Crystal  Functional  Remark  Tensile modulus [GPa]
amorphous AsTe (atomic ratio As:Te = 67:33)  ML-r2SCAN+rVV10  a learned potential made the glass  22.4
amorphous Si–B–Ca–O (24.1 at.% Si, 8.3 at.% B, 3.6 at.% Ca and 64.1 at.% O)  ML-r2SCAN+rVV10  a learned potential made the glass  55
amorphous W–B–O–N (17.3 at.% W, 13.6 at.% B, 62.1 at.% O and 6.9 at.% N)  ML-r2SCAN+rVV10  a learned potential made the glass  45.8
amorphous ScTeS (atomic ratio Sc:Te:S = 48:10:42)  ML-r2SCAN+rVV10  a learned potential made the glass  69
amorphous B:H (49 at.% B and 51 at.% H, ρ = 1.766 g/cm³)  ML-r2SCAN+rVV10  a learned potential made the glass  126
amorphous P–La–O (21.4 at.% P, 10.1 at.% La and 68.6 at.% O)  ML-r2SCAN+rVV10  a learned potential made the glass  54
amorphous Ti59Ta41 oxide  ML-r2SCAN+rVV10  a learned potential made the glass  105
amorphous Fe69B23Co8  ML-DFT (r2SCAN)  a learned potential made the glass; the modulus is about 15% above a fully relaxed glass's  185
amorphous Zn–Si–Ca–O (34.4 at.% Zn, 7 at.% Si, 5.1 at.% Ca and 53.5 at.% O)  ML-r2SCAN+rVV10  a learned potential made the glass  84
amorphous SiSbTeS (atomic ratio Si:Sb:Te:S = 3:26:44:27)  ML-r2SCAN+rVV10  a learned potential made the glass  19.8
amorphous Si–Ti–P–Zr–O (17.6 at.% Si, 8.5 at.% Ti, 4.9 at.% P, 1.6 at.% Zr and 67.5 at.% O)  ML-r2SCAN+rVV10  a learned potential made the glass  64
amorphous Zn–In–Sn–Ga–O (15.1 at.% Zn, 11.9 at.% In, 10.6 at.% Sn, 3.3 at.% Ga and 59.1 at.% O)  ML-r2SCAN+rVV10  a learned potential made the glass  110